- Zn$_2$SiTe$_2$Se$_2$ [P1, no. 1]: ML-r2SCAN+rVV10 average electron effective mass 0.37 m_e
- Cu$_2$Sr$_3$O$_5$ [Immm, no. 71]: ML-r2SCAN average electron effective mass 2.08 m_e
- InSbO3 [C2/c]: ML-r2SCAN+rVV10 average electron effective mass 0.83 m_e
- CoNiMg$_6$O$_8$ [P4/mmm, no. 123]: ML-r2SCAN+U average electron effective mass 18.7 m_e
- BaLiBO$_3$ [C2/m, no. 12]: ML-r2SCAN average electron effective mass 0.80 m_e
- Fr4H2IClO2 [P-1]: ML-r2SCAN+rVV10 average electron effective mass 0.35 m_e
- Cs2Te6Os3Br36Cl4 [P-1]: ML-r2SCAN+rVV10 average electron effective mass 10.8 m_e
- InBi$_3$O$_6$ [P$\bar{3}$m1, no. 164]: ML-r2SCAN+U average electron effective mass 0.68 m_e
- double perovskite Ba$_2$LiIO$_6$: ML-r2SCAN average electron effective mass 0.57 m_e
- Nb$_3$GaO$_9$ [C2/c, no. 15]: ML-HSE06 with spin-orbit coupling where it matters, over all directions average electron effective mass 2.07 m_e
- Hg2OCl [P2/c]: ML-r2SCAN+rVV10 average electron effective mass 0.71 m_e
- La$_4$RaBaS$_8$ [R3m, no. 160]: ML-r2SCAN+rVV10 average electron effective mass 0.83 m_e
- Y3ScTl2In6O18 [P-1]: ML-r2SCAN average electron effective mass 0.34 m_e
- Sr$_4$As$_2$Te [I$\bar{4}$2d, no. 122]: ML-r2SCAN+rVV10 average electron effective mass 0.75 m_e
- MnLu$_2$TlBr$_6$ [P1, no. 1]: ML-r2SCAN+U+rVV10 average electron effective mass 2.58 m_e
- BiTlKCsF$_6$ [Fm$\bar{3}$m, no. 225]: ML-r2SCAN average electron effective mass 0.84 m_e
- PtRuVMnO$_7$ [P$\bar{1}$, no. 2]: ML-r2SCAN average electron effective mass 3.6 m_e
- MoHfNa$_2$O$_6$ [P$\bar{3}$1c, no. 163]: ML-r2SCAN average electron effective mass 2.73 m_e
- SnRa$_2$As$_2$ [P2$_1$/c, no. 14]: ML-HSE06 with spin-orbit coupling where it matters, over all directions average electron effective mass 0.58 m_e
- Zn$_9$TlCa$_3$Na$_2$P$_4$O$_{24}$ [P$\bar{1}$, no. 2]: ML-r2SCAN average electron effective mass 2.20 m_e
- CsAuTiSe3 [Pc]: ML-r2SCAN average electron effective mass 2.37 m_e
- Gd$_2$O$_2$Se [P$\bar{3}$m1, no. 164]: ML-r2SCAN, without spin-orbit coupling, over all directions average electron effective mass 0.85 m_e
- CsDy5S8 [C2/m]: ML-r2SCAN+rVV10 average electron effective mass 0.74 m_e
- SrCaU2O8 [P2/m], carriers: electrons: ML-HSE06 with spin-orbit coupling where it matters, over all directions average electron effective mass 4.7 m_e
- Ni$_2$Ba$_3$O$_8$ [C2, no. 5]: ML-r2SCAN+U average electron effective mass 6.9 m_e
- VBi$_8$Si$_7$O$_{28}$ [C2/c, no. 15]: ML-r2SCAN average electron effective mass 11.0 m_e
- Ru$_2$SrBa$_3$O$_9$ [C2/c, no. 15]: ML-r2SCAN average electron effective mass 3.9 m_e
- ordered Cd$_{0.75}$Zn$_{0.25}$Se [P$\bar{4}$3m, no. 215]: ML-r2SCAN average electron effective mass 0.107 m_e
- GaAg$_2$SbS$_4$ [Pmn2$_1$, no. 31]: ML-r2SCAN average electron effective mass 0.58 m_e
- ScBaLiTe$_3$ [Cmcm, no. 63]: ML-HSE06 with spin-orbit coupling where it matters, over all directions average electron effective mass 0.51 m_e
- CuSr$_2$O$_2$I [R$\bar{3}$m, no. 166]: ML-r2SCAN average electron effective mass 0.94 m_e
- GaScO$_3$ [R3c, no. 161]: ML-r2SCAN average electron effective mass 0.54 m_e